Surrogate-model predictions for real and hypothetical materials (not first-principles results).

Formula	Symmetry	Case	Theory	Remark	(+/0) defect level above the top of the valence band [eV]
Pd$_2$MoPr$_8$Ca$_6$O$_{22}$	#225	molybdenum vacancy (VMo)	ML-r2SCAN with HSE06 band edges	further charges may be stable; 4f levels left out	0.6
CdAg$_2$F$_4$	#88	indium substitutional on cadmium (InCd)	ML-HSE06	further charges may be stable	2.4
ordered ZnGe$_{0.5}$Si$_{0.5}$N$_2$	#82	chromium substitutional on zinc (CrZn)	ML-HSE06	further charges may be stable	2.1
Ag$_3$Al$_4$FrS$_8$	#122	hydrogen at an interstitial site (H$_\text{i}$)	ML-r2SCAN with HSE06 band edges	further charges may be stable	1.9
ordered Ba$_{1.5}$Sr$_{1.5}$SbN	#194	oxygen substitutional on nitrogen (ON)	ML-r2SCAN+rVV10 with HSE06 band edges	further charges may be stable	1.3
ordered Hg$_{0.75}$Cd$_{0.25}$S	#31	hydrogen at an interstitial site (H$_\text{i}$)	ML-DD-RSH-CAM	further charges may be stable	1.1
InNbO$_4$ (indium niobate)	#30	magnesium substitutional on indium (MgIn)	ML-r2SCAN with HSE06 band edges	further charges may be stable	0.9
CsLi$_2$N$_3$H$_6$	#63	nitrogen vacancy (VN)	ML-DD-RSH-CAM	further charges may be stable	4.5
Bi$_6$Gd$_4$O$_{15}$	#4	oxygen self-interstitial (O$_\text{i}$)	ML-DD-RSH-CAM	further charges may be stable	1.2
AlPS$_4$ (aluminum thiophosphate)	#112	chlorine substitutional on sulfur (ClS)	ML-DD-RSH-CAM	further charges may be stable	1.8
SnAl$_2$Sr$_3$O$_8$	#4	aluminum vacancy (VAl)	ML-HSE06	further charges may be stable	1.6
Sc$_3$YO$_6$	#206	oxygen vacancy (VO)	ML-HSE06	further charges may be stable	4.2